Estimated by a model fitted to DFT

With ML-estimated r2SCAN+rVV10, we obtain for hexagonal NiSb (10-11) deposited on cubic CdS (110) (remark: this method failed a lab check: work of separation) a work of separation of 1.15 J/m².

With ML-estimated r2SCAN+rVV10, we obtain for P21 HfZrO4(10-2) [ferroelectric hafnia (210)] on R-3 ZnTiO3(10-14) a work of separation of 1.41 J/m².

Calculations on trigonal Co₂AlSi₂ (11-20) deposited on chalcopyrite AgGaTe₂ (101) with ML-estimated r2SCAN+rVV10 (remark: this method failed a lab check: work of separation) yield a work of separation of 1.27 J/m².

Calculations on cubic HfB₁₂ (111) deposited on fcc Pd (111) with ML-estimated r2SCAN+rVV10 yield a work of separation of 4.9 J/m².

With ML-estimated r2SCAN+rVV10, we obtain for rhombohedral NaHF₂ (01-12) deposited on cubic CsPbBr₃ (110) a work of separation of 0.28 J/m².

Calculations on C40 NbGe₂ (10-11) deposited on CsCl-type YbPd (110) with ML-estimated r2SCAN+rVV10 yield a work of separation of 2.61 J/m².

With ML-estimated r2SCAN+rVV10, we obtain for bcc Nb (100) deposited on cubic Li₂AgSb (100) (remark: this method failed a lab check: work of separation) a work of separation of 2.07 J/m².

Calculations on cubic BaMoO₃ (111) deposited on body-centered tetragonal In (101) with ML-estimated r2SCAN+rVV10 yield a work of separation of 1.91 J/m².

With ML-estimated r2SCAN+rVV10, we obtain for body-centered tetragonal In (110) deposited on cubic NiAl (110) a work of separation of 1.88 J/m².

Calculations on tetragonal Ta₅Si₃ (101) deposited on hexagonal Re (0001) with ML-estimated r2SCAN+rVV10 yield a work of separation of 5.04 J/m².

With ML-estimated r2SCAN+rVV10, we obtain for cubic AlAs (110) deposited on orthorhombic LaCrO₃ (001) a work of separation of 2.16 J/m².

Calculations on P6/mmm YSi2(10-10) on Pnma Cr3C2(100) with ML-estimated r2SCAN+rVV10 yield a work of separation of 3.82 J/m².

Calculations on R-3 CaSnF6(11-20) on Pbcm CaNb2O4(010) with ML-estimated r2SCAN+rVV10 yield a work of separation of 2.09 J/m².

With ML-estimated r2SCAN+rVV10, we obtain for CsCl-type SmRh (111) deposited on trigonal CaMg₂As₂ (10-11) (remark: this method failed a lab check: work of separation) a work of separation of 1.75 J/m².

Calculations on Cmcm ZrGe2(001) on Fm-3m NaCl(110) with ML-estimated r2SCAN+rVV10 (remark: this method failed a lab check: work of separation) yield a work of separation of 0.46 J/m².

Calculations on trigonal SrMg₂As₂ (0001) deposited on hexagonal Si₃N₄ (10-10) with ML-estimated r2SCAN+rVV10 yield a work of separation of 2.09 J/m².

With ML-estimated r2SCAN+rVV10, we obtain for hexagonal Sc₅Ge₃ (10-10) deposited on tetragonal LaOF (100) (remark: this method failed a lab check: work of separation) a work of separation of 1.57 J/m².

With ML-estimated r2SCAN+rVV10, we obtain for fcc Au (111) deposited on delafossite PtCoO₂ (11-20) a work of separation of 1.8 J/m².

Calculations on hexagonal Co (0001) deposited on orthorhombic TiSi (210) with ML-estimated r2SCAN+rVV10 yield a work of separation of 3.88 J/m².

With ML-estimated r2SCAN+rVV10, we obtain for cubic CoAl (100) deposited on tetragonal KGa₃ (112) (remark: this method failed a lab check: work of separation) a work of separation of 3.44 J/m².

Calculations on cubic LuPd (110) deposited on β-W (110) with ML-estimated r2SCAN+rVV10 yield a work of separation of 3.86 J/m².

With ML-estimated r2SCAN+rVV10, we obtain for α-Ga (111) deposited on orthorhombic RuAs₂ (001) (remark: this method failed a lab check: work of separation) a work of separation of 2.11 J/m².

With ML-estimated r2SCAN+rVV10, we obtain for the TiN (001)/Sn-terminated CaSnO₃ (010) interface (remark: this method failed a lab check: a work of adhesion's change between two substrates) a work of separation of 2.25 J/m².

With ML-estimated r2SCAN+rVV10, we obtain for tetragonal ThOS (001) deposited on tetragonal SrS₂ (001) a work of separation of 0.51 J/m².

With ML-estimated r2SCAN+rVV10, we obtain for Pm-3m PbTiO3(100) on I-42d CuInSe2(110) a work of separation of 0.72 J/m².

With ML-estimated r2SCAN+rVV10, we obtain for cubic ScS (100) deposited on γ′-Cu₃Al (001) a work of separation of 1.53 J/m².

Calculations on cubic LuRh₂ (110) deposited on tetragonal HfO₂ (001) with ML-estimated r2SCAN+rVV10 (remark: this method failed a lab check: work of separation) yield a work of separation of 2.07 J/m².

Calculations on fcc Au (111) deposited on orthorhombic TaNi₃ (100) with ML-estimated r2SCAN+rVV10 yield a work of separation of 3.53 J/m².

With ML-estimated r2SCAN+rVV10, we obtain for I4mm BaSrTi2O6(100) [perovskite (110)] on Fm-3m Mg2Ge(110) a work of separation of 1.68 J/m².

Calculations on rock-salt NiO (100) deposited on cubic RbAu (110) with ML-estimated r2SCAN+rVV10 yield a work of separation of 0.63 J/m².

Calculations on Fd-3m YNi2(110) on Pm-3m RbCaF3(110) with ML-estimated r2SCAN+rVV10 (remark: this method failed a lab check: work of separation) yield a work of separation of 1.03 J/m².

With ML-estimated r2SCAN+rVV10, we obtain for cubic GaAs (111)B deposited on rhombohedral Sr₂NI (0001) a work of separation of 0.19 J/m².